Surrogate-model predictions (not first-principles results).

1. SrAg5 (10-10) (P6/mmm)/Zr3N4 (100) (Pnma): ML-r²SCAN+rVV10 (remark: this method failed a lab check) work of separation 1.5 J m⁻²
2. Pnma SrNbO3(010) on Fm-3m Cu(110), fit 4: ML-r²SCAN+rVV10 (remark: this method failed a lab check) work of separation 2.0 J m⁻²
3. Pnma CaMnO3(010) on C2/m Ga2O3(100): ML-r²SCAN+rVV10 (remark: this method failed a lab check) work of separation 2.1 J m⁻²
4. BaSe (100) (Fm-3m)/PbClF (001) (P4/nmm): ML-r²SCAN+rVV10 (remark: this method failed a lab check) work of separation 0.5 J m⁻²